Compound, Space group, Functional, Remark, Result
"In0.8125Ga0.1875As/Hg0.25Mg0.75S interface, strained to Si0.9375Sn0.0625 (001)", -, ML-HSE06 + spin-orbit coupling, this method failed a lab check, valence band offset ΔEv (positive if lower in Hg0.25Mg0.75S) 1.96 eV
Na5Ag(PO4)2, P321, ML-r²SCAN, -, estimated Eg 2.98 eV